## H3 Ni1 O7 Se1 Tb1 in C2/c, no. 15
ML-r²SCAN+U and HSE06 results
integrated IR intensity (strongest peak): 1567 km/mol

## Cu1 Nb2 O7 Zn1 in C2, no. 5
ML-r²SCAN and HSE06 results
integrated IR intensity (strongest peak): 2440 km/mol